Surrogate-model predictions

[ML-predicted r2SCAN+rVV10] Cmcm LaRh(010) on Pnma Ir2Si(100): interfacial work of separation = 3.22 J/m^2
[ML-predicted r2SCAN+rVV10] I4/mmm Gd2BiO2(001) on Fm-3m BaTe(100) (remark: this method failed a lab check: work of separation): interfacial work of separation = 0.99 J/m^2
[ML-predicted r2SCAN+rVV10] VTc(110) (Pm-3m) deposited on Pd(110) (Fm-3m): interfacial work of separation = 4.48 J/m^2
[ML-predicted r2SCAN+rVV10] NbSb2(10-1) (C2/m) deposited on TaO2(110) (P42/mnm): interfacial work of separation = 0.89 J/m^2
[ML-predicted r2SCAN+rVV10] CaF2(111) (Fm-3m) deposited on Ca4As2O(001) (I4/mmm): interfacial work of separation = 0.55 J/m^2
[ML-predicted r2SCAN+rVV10] Nb(110)/TaN-terminated TaN(10−11) (tungsten carbide type) (remark: this method has passed no lab check, and failed one on pairs that react): interfacial work of separation = 4.58 J/m^2
[ML-predicted r2SCAN+rVV10] Pb(111)/A-type sesquioxide-type La2O3(0001) (remark: this method failed a lab check: a work of adhesion's change between two substrates): interfacial work of separation = 0.42 J/m^2
[ML-predicted r2SCAN+rVV10] PtGe(101) (Pnma) deposited on Y3Ge4(001) (Cmcm): interfacial work of separation = 2.31 J/m^2
[ML-predicted r2SCAN+rVV10] Ti4O5(001) (I4/m) deposited on HfRu(110) (Pm-3m): interfacial work of separation = 2.81 J/m^2
[ML-predicted r2SCAN+rVV10] Pnma SrZrO3(001) on P213 RuSi(110): interfacial work of separation = 1.68 J/m^2
[ML-predicted r2SCAN+rVV10] Pna21 MgGeN2(100) on Fm-3m CaO(100): interfacial work of separation = 1.24 J/m^2
[ML-predicted r2SCAN+rVV10] LaZn(111) (Pm-3m) deposited on HoHg(111) (Pm-3m): interfacial work of separation = 2.57 J/m^2